Crystal	Functional	Remark	Vt shift [V]
amorphous SiO2/HfO2 with an oxide layer of 75% Gd and 25% Be	ML-DFT-r2SCAN	a learned potential made the glass; this method failed a lab check; the HfO2 is largely crystalline	-0.352
amorphous SiO2–HfO2 dielectric stack incorporating a layer of Ge–Na–O with cation fractions of 50% Ge and 50% Na	ML-DFT-r2SCAN	a learned potential made the glass; this method failed a lab check; the HfO2 is largely crystalline	-0.867